According to an ML model of a dielectric-dependent hybrid + SOC, the NaNbO3–La0.5Bi0.5Al0.25Sc0.75O3 heterointerface grown on PrScO3(001) (remark: this method failed a lab check) has a valence band discontinuity ΔE_v (positive if higher in the first layer) of -0.44 eV.
According to an ML model of a learned potential, a-SiYScON (23.4 at.% Si, 9.6 at.% Y, 5.4 at.% Sc, 46.9 at.% O and 14.8 at.% N) has a density (d) of 3.46 g/cc.
According to ML-r2SCAN+rVV10, a-Se-As-S (26 at.% As and 14 at.% S, balance Se) (remark: a learned potential made the glass) has a mass per unit volume of 4.06 g/cc.
At the ML-r2SCAN+rVV10 level, the Si–W antisite pair in Fe6Si4W7Se16S12 in No. 8 (charge: 0) shows a formation energy of a close antisite pair of 2.11 eV.
At the ML-r²SCAN level, ZrMo2 on ZnO(10-10) shows an interfacial energy of -1.73 J/m^2.
At the ML-r2SCAN+rVV10 level, the ML MoSi2N4/TiC (100) interface shows an unrelaxed work of separation W_sep of 0.39 J/m^2.
According to ML-r²SCAN, Li3RhH6 in No. 62 has a ΔH_f of -0.45 eV per atom.
At the ML-r2SCAN+U level, La2Fe13Tc2O27 in No. 4 shows an elastic shear modulus of 71 GPa.
According to ML-r2SCAN+rVV10 with HSE06 band edges, a ZrSiO4 (100) [I4_1/amd]/C (110) [Fd-3m] junction has a valence band discontinuity ΔE_v (positive if higher in the film) of -2.73 eV.
According to ML-r2SCAN and r2SCAN+rVV10, GeY4Te6S in P-3m1 has an optical dielectric constant of 10.5.
According to ML-r2SCAN+rVV10 with HSE06 band edges, a KYS2 (10-11) [R-3m]/As2Te3 (001) [C2/m] junction, coincidence cell 2 has a valence band discontinuity ΔE_v (positive if higher in the film) of -1.35 eV.
According to ML-r2SCAN+rVV10, amorphous Cu51La23Pb20Sc6 oxide (remark: a learned potential made the glass) has an elastic modulus (E) of 57 GPa.
According to ML-HSE06, an Ag substitutional on Ga (Ag_Ga) in Ga2O3 in No. 206 (remark: further charges may be stable) has an E(0/-) - E_VBM of 2.04 eV.
At the ML-r2SCAN+rVV10 level, InGaAs2 (100) [P-4m2] [zincblende (110)] covered by BiFeO3 (11-20) [R3c], coincidence cell 2 (remark: this method failed a lab check) shows an interface separation energy of 1.26 J/m^2.
According to ML-r2SCAN+rVV10, the ML WS2/PdBi2 interface has an unrelaxed work of separation W_sep of 0.34 J/m^2.
At the ML-r²SCAN level, Ca9NdSnSbIr3O21 in No. 11 shows a total (electronic + ionic) dielectric constant of 18.5.
At the ML-r²SCAN level, Ir6Te in No. 162 (remark: without LO-TO splitting) shows a maximum zone-center phonon frequency (no LO-TO splitting) of 210 cm^-1.
According to ML-HSE06 + SOC, the AlGaSb (6.25% Al)–In0.9375Ga0.0625As0.5P0.5 heterointerface grown on In0.375Ga0.625As(001) (remark: this method failed a lab check) has a conduction band discontinuity ΔE_c (positive if higher in the second layer) of -0.73 eV.
At the ML-r2SCAN+rVV10 level, amorphous hafnium strontium scandium aluminum oxide (Sr/(Hf+Sr+Sc+Al) = 0.23, Sc/(Hf+Sr+Sc+Al) = 0.08, Al/(Hf+Sr+Sc+Al) = 0.05) (remark: a learned potential made the glass) shows a mass per unit volume of 7.52 g/cc.
According to ML-r2SCAN+rVV10 with HSE06 band edges, CaO (001) with a CuPd (110) overlayer has an n-SBH of 3.01 eV.
At the ML-r2SCAN with HSE06 band edges level, MnSb on Si(111) (remark: this method failed a lab check) shows an n-SBH of 0.41 eV.
At the ML-r²SCAN level, a-Te-Ge-Si-Se (33 at.% Ge, 15 at.% Si and 6 at.% Se, balance Te) (remark: a learned potential made the glass) shows an ε(0) of 19.5.
According to ML-r2SCAN+rVV10 with HSE06 band edges, a Cl substitutional on S (Cl_S) in BaS2 in No. 15 (remark: further charges may be stable) has an E(0/-) - E_VBM of 1.50 eV.
At the ML-r²SCAN level, Ca2Ta5Zn4CuB2Ru4 in No. 8 shows a ΔH_f of -0.32 eV per atom.